Surrogate-model predictions

compound & method & work of separation [J/m²] \\
\hline
orthorhombic Pd$_{3}$B(001)/cubic Ag(111) interface & ML-predicted r2SCAN+rVV10 & 2.4 \\
tetragonal Ca$_{2}$ZnN$_{2}$(001)/rhombohedral TlBiS$_{2}$(01$\bar{1}$2) interface & ML-predicted r2SCAN+rVV10 & 0.5 \\